ML-r2SCAN+rVV10 gives RbTaOCl4 in C2 a valence band DOS mass of 8.2 m0.